# Predictions of a model fitted to DFT (not calculations)

1. monoclinic C3H5KN4O3Y [P2_1/c]: ML-HSE06 predicted VBM–CBM gap 6.06 eV
2. AlSiNSeF2 [P63mc]: ML-HSE06 predicted VBM–CBM gap 3.71 eV